Ba2InBi2 (space group #36) by ML-r2SCAN+rVV10 -> cohesive energy 3.29 eV/atom
Mn9SnSe17 (space group #156) by ML-r²SCAN -> cohesive energy 3.48 eV/atom
Sc6Ca2SN (space group #26) by ML-r²SCAN -> cohesive energy 4.40 eV/atom
Mo2PtGa5 (space group #115) by ML-r²SCAN -> cohesive energy 4.17 eV/atom
MnZr16Sn3O40 (space group #1) by ML-r²SCAN -> cohesive energy 6.97 eV/atom
Bi2SiS5 (space group Pbca) by ML-r2SCAN+rVV10 -> cohesive energy 3.73 eV/atom
Hf4Nb4Zn4RhW2 (space group #160) by ML-r²SCAN -> cohesive energy 5.45 eV/atom
Ba2SrV2O8 (space group R-3m) by ML-r²SCAN -> cohesive energy 6.04 eV/atom
Sc2MoSb2 (space group Cmcm) by ML-r²SCAN -> cohesive energy 4.38 eV/atom
Sr3Pd2B2 (space group #12) by ML-r²SCAN -> cohesive energy 4.09 eV/atom
CsTlTiSe3 (space group C2/m) by ML-r2SCAN+rVV10 -> cohesive energy 3.89 eV/atom
Cs2CrBr4 (space group #139) by ML-r2SCAN+rVV10 -> cohesive energy 3.22 eV/atom
Lu6TiFe9Si15 (space group #63) by ML-r²SCAN -> cohesive energy 5.16 eV/atom
RuW7Se16 (space group #38) by ML-r2SCAN+rVV10 -> cohesive energy 5.09 eV/atom
Cr11N12 (space group #162) by ML-r²SCAN -> cohesive energy 4.88 eV/atom
Li2Fe4B5 (space group #69) by ML-r²SCAN -> cohesive energy 4.93 eV/atom
Sr2CuIn3 (space group #25) by ML-r²SCAN -> cohesive energy 2.87 eV/atom
Cs3NaW2S8 (space group #164) by ML-r2SCAN+rVV10 -> cohesive energy 4.35 eV/atom
SrLa2 (space group #139) by ML-r²SCAN -> cohesive energy 3.15 eV/atom
Pt2CoAl (space group #1) by ML-r²SCAN -> cohesive energy 5.56 eV/atom
Si2SnSb3Pd12Rh4 (space group C2/m) by ML-r²SCAN -> cohesive energy 4.61 eV/atom
LaRh3Fe (space group P4/nmm) by ML-r2SCAN+rVV10 -> cohesive energy 5.67 eV/atom
Zr3AlN (space group #221) by ML-r²SCAN -> cohesive energy 5.99 eV/atom
PbGaBrCl2 (space group #2) by ML-r2SCAN+rVV10 -> cohesive energy 3.08 eV/atom